Machine-learning estimates, not calculations

crystal & theory & remark & result \\
\hline
P63/mmc Mo2GaC(10-10) on Fm-3m NaBr(110) & ML-predicted r²SCAN+rVV10 & this method failed a lab check: work of separation & separation work 0.3 J m⁻² \\
TiB(001) (Pnma)/Hf(10-11) (P6₃/mmc) junction & ML-predicted r²SCAN+rVV10 & - & separation work 5.3 J m⁻² \\
Be(0001) on ZrO2(001) (baddeleyite structure) & ML-predicted r²SCAN+rVV10 & this method failed a lab check: a work of adhesion's change between two substrates & ideal work of separation (W_sep) 1.6 J m⁻² \\
AlB₂(0001) (P6/mmm)/SiC(110) (F-43m) junction & ML-predicted r²SCAN+rVV10 & this method failed a lab check: work of separation & separation work 2.9 J m⁻² \\
InSe(0001) (P-6m2)/SrGa₂Te₄(010) (Cccm) junction & ML-predicted r²SCAN+rVV10 & - & separation work 0.3 J m⁻² \\
MgAg(100) (Pm-3m)/MgPd(110) (Pm-3m) junction & ML-predicted r²SCAN+rVV10 & - & separation work 2 J m⁻² \\
Pm-3m SrTl(110) on I-42d ZnSnP2(101) & ML-predicted r²SCAN+rVV10 & this method failed a lab check: work of separation & separation work 1.4 J m⁻² \\
TaN(10−10) (tungsten carbide type) covered by Al(001) & ML-predicted r²SCAN+rVV10 & this method has passed no lab check, and failed one on pairs that react & ideal work of separation (W_sep) 2 J m⁻² \\
HfGe₂(010) (Cmcm)/ThN(111) (Fm-3m) junction & ML-predicted r²SCAN+rVV10 & - & separation work 3.4 J m⁻² \\
Ti(10-11) (P6₃/mmc)/LuIr₂(110) (Fd-3m) junction & ML-predicted r²SCAN+rVV10 & - & separation work 5.5 J m⁻² \\
Cmcm SrSn(111) on Im-3m W(110) & ML-predicted r²SCAN+rVV10 & - & separation work 2.4 J m⁻² \\
Pm-3m LaMg(110) on R-3c LaCuO3(11-20) & ML-predicted r²SCAN+rVV10 & - & separation work 8 J m⁻² \\
Fm-3m NiSi2(111) on Fm-3m Ag(111) & ML-predicted r²SCAN+rVV10 & - & separation work 2 J m⁻² \\
Ta₂N(10-10) (P-31m)/ScRh₃(111) (Pm-3m) junction & ML-predicted r²SCAN+rVV10 & - & separation work 4.4 J m⁻² \\
BaGeF₆(01-12) (R-3m)/CaO(100) (Fm-3m) junction & ML-predicted r²SCAN+rVV10 & - & separation work 0.5 J m⁻² \\
Al3Sc(111) on TiB(101) (FeB structure) & ML-predicted r²SCAN+rVV10 & this method has passed no lab check, and failed one on pairs that react & ideal work of separation (W_sep) 3.3 J m⁻² \\
R-3m Tl2O(0001) on I4/mmm Ba3In2O6(001) & ML-predicted r²SCAN+rVV10 & - & separation work 0.4 J m⁻² \\
Pt(110) (Fm-3m)/TiN(100) (Fm-3m) junction & ML-predicted r²SCAN+rVV10 & - & separation work 2.8 J m⁻² \\
ZrSe₃(001) (P2₁/m)/CuScO₂(11-20) (P6₃/mmc) junction & ML-predicted r²SCAN+rVV10 & - & separation work 0.5 J m⁻² \\
Ti₂C(111) (Fd-3m)/Ti₂GaN(0001) (P6₃/mmc) junction & ML-predicted r²SCAN+rVV10 & - & separation work 5.8 J m⁻² \\
NbP(001) (I4₁md)/PdSb₂(100) (Pa-3) junction & ML-predicted r²SCAN+rVV10 & - & separation work 3 J m⁻² \\
Ti₈C₅(01-12) (R-3m)/TiO(20-1) (C2/m) junction & ML-predicted r²SCAN+rVV10 & - & separation work 2.2 J m⁻² \\
SiGe(110) (F-43m)/Mg₂Si(111) (Fm-3m) junction & ML-predicted r²SCAN+rVV10 & - & separation work 1.1 J m⁻² \\
Pm-3m RuAl(110) on Imma Zn2SnO4(001) [spinel (100)] & ML-predicted r²SCAN+rVV10 & this method failed a lab check: work of separation & separation work 1.9 J m⁻² \\
P-6m2 MoP(0001) on P42/mnm IrO2(101) & ML-predicted r²SCAN+rVV10 & - & separation work 5 J m⁻² \\
Pm-3m NiAl(110) on P213 PtAl(110) & ML-predicted r²SCAN+rVV10 & - & separation work 3.1 J m⁻² \\
Ag(111) on Sn-ended Ti2SnC(0001) (211 MAX structure) & ML-predicted r²SCAN+rVV10 & this method has passed no lab check, and failed one on pairs that react & ideal work of separation (W_sep) 1.8 J m⁻² \\
TmMg(100) (Pm-3m)/AuZn(111) (Pm-3m) junction & ML-predicted r²SCAN+rVV10 & - & separation work 3.4 J m⁻² \\
Ti₂AlN(0001) (P6₃/mmc)/LuPd(110) (Pm-3m) junction & ML-predicted r²SCAN+rVV10 & - & separation work 3.3 J m⁻² \\
PrH₂(111) (Fm-3m)/Ru(10-10) (P6₃/mmc) junction & ML-predicted r²SCAN+rVV10 & - & separation work 3.3 J m⁻² \\
Fd-3m LaNi2(100) on Pm-3m ScPd3(100) & ML-predicted r²SCAN+rVV10 & - & separation work 3.1 J m⁻² \\
Sb(0001) (R-3m)/Ta₂B(101) (I4/mcm) junction & ML-predicted r²SCAN+rVV10 & - & separation work 2.6 J m⁻² \\